Estimated by a model fitted to DFT

We ran estimated HSE06 on titanium at a copper site next to interstitial manganese in Cu2O [Pn-3m] and found that its fixed-charge binding energy for Ti_Cu(0) + Mn_i(0) → Ti_Cu–Mn_i(0) is 1.01 eV.

When the Ga_P-O_P pair in zinc-blende InP is calculated with ML-estimated HSE06, the binding energy for E_F pinned at the valence band's top is -0.01 eV.

We ran ML-predicted HSE06 on Ga on the Ge site next to W on the Ge site in rutile GeO2 and found that its charge-conserving binding energy for Ga_Ge(-1) + W_Ge(+2) → Ga_Ge–W_Ge(+1) is 0.97 eV.

When a complex of B on the Si site and Zr on the Ge site in zinc-blende SiGe (an ordered alloy) is calculated with ML-predicted HSE06, the binding energy for E_F pinned at mid-gap is 0.26 eV.

When the N_O-Cu_i pair in alpha-quartz SiO2 [P3221] is calculated with ML-estimated HSE06, the fixed-charge binding energy (q = 0) is 2.01 eV.

We ran ML-predicted HSE06 on a complex of Ge substituting for Al and an Al interstitial in α-Al2O3 and found that its binding energy (positive if they attract) (Ge_Al(-1) + Al_i(+1) → Ge_Al–Al_i(0)) is 3.07 eV.

When a nearest-neighbor pair of zinc replacing a lanthanum atom and substitutional silicon on the oxygen sublattice in hexagonal La2O3 [P-3m1] is calculated with ML-predicted HSE06, the complex binding energy, Si_O(-1) + Zn_La(-1) → Si_O–Zn_La(-2) is 1.4 eV.

We ran ML-estimated HSE06 on a Ta atom occupying a W site paired with Ta substituting for W in 2H-WS2 [P63/mmc] and found that its binding energy (positive if they attract) (Ta_W(-1) + Ta_W(-1) → Ta_W–Ta_W(-2)) is -0.63 eV.

We ran surrogate HSE06 on the H_i defect in the first coordination shell of P occupying one Ti site in anatase TiO2 [I41/amd] and found that its pair binding energy (P_Ti(+1) + H_i(+1) → P_Ti–H_i(+2)) is 0.23 eV.

We ran surrogate HSE06 on Mn on Sn's site next to interstitial H in rutile SnO2 [P42/mnm] and found that its reaction energy gain for Mn_Sn(+2) + H_i(+1) → Mn_Sn–H_i(+3) is -0.56 eV.

When Mg on the Si sublattice in the first coordination shell of I occupying one O site in sinoite (Si2N2O) is calculated with estimated HSE06, the fixed-charge binding energy (q = +1) is 3.14 eV.

When a C atom occupying a Sb site next to a Mn atom occupying a Ga site in zinc-blende GaSb is calculated with ML-estimated HSE06, the binding energy of the pair in charge state -1 is 0.1 eV.

We ran surrogate HSE06 on In on Ge's site next to Mg on Ge's site in diamond-cubic Ge [Fd-3m] and found that its binding energy (positive if they attract) (Fermi level at the conduction band's bottom) is -0.93 eV.

When an extra, interstitial H atom beside substitutional Si on the Sn sublattice in α-SnO [P4/nmm] is calculated with ML-estimated HSE06, the binding energy (positive if they attract) (Si_Sn(0) + H_i(+1) → Si_Sn–H_i(+1)) is 0.44 eV.

When the Nb_In-H_i complex in bixbyite In2O3 [Ia-3] is calculated with surrogate HSE06, the binding energy for all-neutral constituents is -0.47 eV.

We ran estimated HSE06 on a zinc vacancy beside silver replacing a zinc atom in wurtzite ZnO and found that its complex binding energy for total charge -2 is 0.56 eV.

We ran ML-HSE06 on a complex of an Au atom occupying a C site and an extra, interstitial Ni atom in 3C-SiC and found that its binding energy evaluated at the valence band's top is 0.23 eV.

We ran surrogate HSE06 on a complex of a C atom at an interstitial site and interstitial Fe in β-Ga2O3 and found that its pair binding energy at total charge +1 is 0.55 eV.

When Se on the N sublattice and Na at a site normally held by Ga side by side in wurtzite GaN is calculated with ML-HSE06, the complex binding energy for total charge 0 is 0.99 eV.

When the first-neighbour pair formed by a single Si atom replacing Ga and Lu substituting for Ga in crystalline InGaZnO4, with Ga and Zn ordered in rows is calculated with ML-estimated HSE06, the energy released by the reaction Lu_Ga(0) + Si_Ga(+1) → Lu_Ga–Si_Ga(+1) is 0.17 eV.

We ran ML-predicted HSE06 on Ga at a site normally held by Si adjacent to a single C atom replacing N in β-Si3N4 and found that its binding energy (positive if they attract) (C_N(0) + Ga_Si(-1) → C_N–Ga_Si(-1)) is -0.05 eV.

We ran surrogate HSE06 on B substituting for Hf as a nearest neighbour of one Nb atom in place of a host Hf atom in monoclinic HfO2 and found that its neutral binding energy is 3.34 eV.

When one Na atom in an interstitial position with one H atom in an interstitial position as its nearest neighbour in C [Fd-3m] is calculated with estimated HSE06, the binding energy of the pair in charge state +1 is 0.48 eV.

When the nearest-neighbour configuration of Sb at a site normally held by Zr and substitutional Mn on the Zr site in monoclinic ZrO2 is calculated with ML-HSE06, the binding energy associated with Mn_Zr(+1) + Sb_Zr(+1) → Mn_Zr–Sb_Zr(+2) is 0.02 eV.

When Be on Sr's site next to Cu on Ti's site in tetragonal SrTiO3 is calculated with estimated HSE06, the binding energy of the complex formed via Be_Sr(+1) + Cu_Ti(+1) → Be_Sr–Cu_Ti(+2) is 0.48 eV.

When F on O's site next to Lu on Ce's site in ceria (CeO2) [Fm-3m] is calculated with ML-predicted HSE06, the charge-neutral pair binding energy is 3.15 eV.

When interstitial F beside Al replacing a Zr atom in HfZrO4 [Pc] (an ordered alloy) is calculated with ML-estimated HSE06, the binding energy (positive if they attract) (between neutral defects) is 1.46 eV.

We ran estimated HSE06 on the V_As-Fe_i complex in zinc-blende AlAs [F-43m] and found that its binding energy of the neutral pair is 1.53 eV.

We ran ML-HSE06 on the Zn_Mo substitutional defect with a single Mn atom replacing Mo as its nearest neighbour in molybdenite (MoS2) [P63/mmc] and found that its defect-pair binding energy for Mn_Mo(+1) + Zn_Mo(-1) → Mn_Mo–Zn_Mo(0) is 0.68 eV.

We ran surrogate HSE06 on Be on Ga's site next to Zr on Ga's site in zinc-blende GaP and found that its fixed-charge binding energy (q = 0) is 0.44 eV.

We ran estimated HSE06 on substitutional Hf on the B sublattice next to P at a B site in c-BN and found that its fixed-charge binding energy for Hf_B(+1) + P_B(+2) → Hf_B–P_B(+3) is -1.29 eV.

We ran ML-predicted HSE06 on substitutional Hf on the Mg sublattice paired with a Ni_Mg substitution in MgO [Fm-3m] and found that its binding energy for Hf_Mg(0) + Ni_Mg(-2) → Hf_Mg–Ni_Mg(-2) is 0.91 eV.